README: all listed values are machine-learned estimates of what the stated method would give and should not be cited as calculations or measurements. Some random noise has been added.

With exchange and correlation described by surrogate r2SCAN meta-GGA, the relaxed work of adhesion for an interface holding oxygen impurities at 2.3e14 cm⁻² between Cu(001) and VSi-terminated A15-type V3Si(001) (remark: not checked against measurements) is 2.3 J/m^2.
Within the surrogate r2SCAN meta-GGA approximation, the work of adhesion (energy per area to part the interface into relaxed surfaces, leaving the impurity where the energy is lower) for a layer of Tl(0001) on a substrate of Al-terminated aluminium diboride-type AlB2(0001) with fluorine at an areal density of 8.6 nm^-2 sandwiched between them (remark: not checked against measurements) takes the value 0.3 J/m^2.
The surrogate r2SCAN meta-GGA result for the relaxed film-substrate work of separation of Rh(111) in contact with rock salt-type TiN(001) across an interface containing nitrogen impurities at 5.6e14 cm⁻² (remark: not checked against measurements) is 1.04 J/m^2.
The interfacial work of separation obtained with surrogate r2SCAN+rVV10 for the In(101)/aluminium diboride-type ScB2(10-11) interface after the addition of a sheet density of 6.0e14 oxygen atoms per cm² (remark: this method has passed no lab check, and failed one on pairs that react) is about 1.3 J/m^2.
[surrogate r2SCAN meta-GGA] The relaxed adhesion energy (work per area to split the interface, minimized over which surface keeps the impurity) for Mo-terminated CuAl2-type Mo2B(001) coated with W(110), with carbon at a dose of 6.5e14 cm^-2 at the boundary (remark: not checked against measurements) is 4.5 J/m^2.
The entry for Al(001) in contact with orthorhombic perovskite-type LaScO3(100) across an interface containing 7.7e14 atoms/cm² of nitrogen (remark: not checked against measurements) records the surrogate r2SCAN meta-GGA relaxed interfacial work of separation as about 1.9 J/m^2.
Evaluating the relaxed separation work for the In(101)/FeB-type TiSi(210) interface after the addition of zirconium impurities at 1.1e15 cm⁻² (remark: not checked against measurements) with surrogate r2SCAN meta-GGA gives 2.32 J/m^2.
For an interface holding zirconium at 0.45 monolayer coverage between Pd(001) and Pd-terminated delafossite-type PdCoO2(0001) (remark: this method has passed no lab check, and failed one on pairs that react), surrogate r2SCAN+rVV10 gives the relaxed work of separation (impurity left on the energetically preferred surface) as 4.21 J/m^2.
For a system consisting of the Pt(111)/rhenium trioxide-type ReO3(110) stack with 0.12 ML of oxygen between the layers (remark: this method has passed no lab check, and failed one on pairs that react), the surrogate r2SCAN+rVV10 relaxed interfacial work of separation is 0.62 J/m^2.
If you need the relaxed work of separation (impurity left on the energetically preferred surface) for an interface holding 7.4 carbon atoms per square nanometre between Sn(100) and tugarinovite-type MoO2(-101) (remark: not checked against measurements), surrogate r2SCAN meta-GGA gives about 0.13 J/m^2.
